Properties predicted by machine learning for real and hypothetical materials

ML-r2SCAN with HSE06 band edges run on TaB2 on Ge(111) (remark: this method failed a lab check) finished: electron barrier = 0.65 eV
ML-r²SCAN run on ordered CaGa0.75Al0.25 [Pm, no. 6] finished: formation energy = -0.45 eV/atom
ML-r²SCAN run on Heusler ScPd2Ga (remark: without LO-TO splitting) finished: highest zone-center phonon frequency = 223 cm-1
ML-r2SCAN+rVV10 run on Nb2Mo3Sn [Amm2], (101) surface finished: surface energy = 2.69 J/m2
ML-r²SCAN run on Ca2 In3 Ni1 O12 Sc3 [P2_1/m, no. 11] finished: shear modulus = 71 GPa
ML-r²SCAN run on CaBe(PO4)F [P21/c] finished: hole mass = 10.4 m_e
ML-r2SCAN+U run on Zr2Mn2PoO9 [R-3m], at 300 K finished: isotopically pure lattice thermal conductivity = 2.80 W/(m K)
ML-r2SCAN+rVV10 with HSE06 band edges run on Si3N4(0001) (α-silicon nitride type)–TiN(001) interface finished: electron barrier = 3.60 eV
ML-r²SCAN run on Hf1 La8 O24 Sc7(-111) [P-1, no. 2] finished: surface energy = 1.20 J/m2
ML-r²SCAN run on LaPaC2 [R-3m] finished: estimated band gap = 0.00 eV
an ML model of a dielectric-dependent hybrid with spin–orbit coupling run on Sr0.5Ba0.5HfO3/Pb0.5Sr0.5TiO3 heterojunction (substrate: PbSnO3(001)) (remark: this method failed a lab check) finished: electron barrier from the first layer into the second = -2.06 eV
ML-r2SCAN+rVV10 with HSE06 band edges run on orthorhombic SrCaGe(101) deposited on tetragonal Ag4SiO4(101) finished: valence offset (film less substrate) = 1.31 eV
ML-HSE06 run on AlNO4 [I-4] finished: electronic permittivity = 2.03
ML-r²SCAN run on Hf (hafnium) [P6_3/mmc, no. 194], dilute-limit Ba incorporation finished: heat of solution from its element = 3.07 eV
ML-r2SCAN with HSE06's shift run on amorphous WO3-doped SiO2 (4 mol% WO3) (remark: a learned potential made the glass; this method failed a lab check) finished: estimated Tauc gap = 6.04 eV
ML-r²SCAN run on Mg2WTeO8 [P2], neutral O vacancy, O-rich finished: formation energy = 2.21 eV
ML-r2SCAN+rVV10 run on BiMg2Se3F [R-3], (0001) surface finished: surface energy = 0.30 J/m2
ML-HSE06 run on Na6 O1 Te2 [P-3m1, no. 164] finished: estimated band gap = 2.50 eV
ML-r2SCAN+rVV10 run on Sb3 Sn2(102) [Pnma, no. 62] finished: work function = 4.45 eV
ML-r²SCAN run on HgMoZn4 [F-43m], (311) surface finished: surface energy = 1.20 J/m2
ML-r²SCAN run on Al5 Ga3 Ni1 Ru2 Tb3 Zn3 [P3m1, no. 156] finished: bulk modulus = 105 GPa
ML-r2SCAN+rVV10 with HSE06 band edges run on Os(0001) on AlN(10−10) (wurtzite structure) finished: electron barrier = 3.28 eV
ML-r2SCAN+D3 run on a-As37S41Sb14Te8 (remark: a learned potential made the glass) finished: formation energy = -0.05 eV/atom
ML-r2SCAN+rVV10 run on film of rhombohedral Sb2Te3(0001) on rhombohedral RbYS2(0001) (remark: this method failed a lab check) finished: work of separation = 0.24 J/m²